Estimated by a model fitted to DFT

- α-Al2O3 (R-3c, No. 167), Fe–Nb defect pair (FeAl–NbAl): ML-estimated DFT-HSE06 E_bind for Fe_Al′ + Nb_Al′ -> (Fe_Al-Nb_Al)′′ (positive if bound) 0.49 eV
- HfSiO4 (I41/amd), Mo on Hf's site next to interstitial K: surrogate DFT-HSE06 E_bind for Mo_Hf•• + K_i• -> (Mo_Hf-K_i)••• (positive if bound) -0.52 eV
- 4H-SiC, Cl–Ti defect pair (ClC–TiC): surrogate DFT-HSE06 E_bind for neutral pair from neutral constituents (positive if bound) 0.56 eV
- beta-Si3N4 (P63/m), Ga on Si's site next to Li on Si's site: ML-estimated DFT-HSE06 E_bind for neutral pair from neutral constituents (positive if bound) 0.71 eV
- baddeleyite-type HfO2, Ba–O defect pair (Ba_Hf–O_i): ML-predicted DFT-HSE06 E_bind for Ba_Hf′′ + O_i′′ -> (Ba_Hf-O_i)′′′′ (positive if bound) 0.04 eV
- HfZrO4 (Pc), Sc on Hf's site next to Y on Hf's site, an ordered alloy: ML-predicted DFT-HSE06 E_bind for Sc_Hf′ + Y_Hf′ -> (Sc_Hf-Y_Hf)′′ (positive if bound) -0.15 eV
- α-quartz SiO2, defect pair of Sc substituting for Si and the vanadium interstitial: ML-DFT-HSE06 E_bind for p-type limit, EF = Ev (positive if bound) 1.35 eV
- 2H-WS2 (P63/mmc), B on W's site next to interstitial O: ML-estimated DFT-HSE06 E_bind for B_W× + O_i× -> (B_W-O_i)× (positive if bound) 0.99 eV
- diamond cubic Si (Fd-3m), interstitial Li next to interstitial N: ML-DFT-HSE06 E_bind for neutral pair from neutral constituents (positive if bound) 1.66 eV
- wurtzite AlN (P63mc), C on N's site next to interstitial Cl: ML-DFT-HSE06 E_bind for C_N• + Cl_i• -> (C_N-Cl_i)•• (positive if bound) 0.95 eV
- diamond-cubic Ge, Ag–O defect pair (Ag_Ge–O_i): surrogate DFT-HSE06 E_bind for Ag_Ge′ + O_i× -> (Ag_Ge-O_i)′ (positive if bound) 0.41 eV
- MgO (Fm-3m), Ba on Mg's site next to Ga on O's site: surrogate DFT-HSE06 E_bind for Ba_Mg× + Ga_O••••• -> (Ba_Mg-Ga_O)••••• (positive if bound) 1.23 eV